Within ML-r2SCAN+rVV10, non-crystalline Zn₂₆.₅In₁₁.₉Si₅.₇O₅₅.₈ (remark: a learned potential made the glass) is found to have a Young's modulus (Y) of 94 GPa. Within ML-r2SCAN+rVV10, non-crystalline Ta₁₇.₉Ti₁₂.₄O₆₉.₇ (remark: a learned potential made the glass) is found to have a Young's modulus (Y) of 99 GPa. Within ML-r2SCAN+rVV10, non-crystalline silicon-arsenic-sulfur (39 at.% Si, 19 at.% As and 42 at.% S) (remark: a learned potential made the glass) is found to have a Young's modulus (Y) of 26.2 GPa. non-crystalline Zr₁₇.₉Ba₇.₇Hf₇.₃Sc₃.₆O₆₃.₅ was studied in ML-r2SCAN+rVV10 (remark: a learned potential made the glass), where its Young's modulus (Y) equals 102 GPa.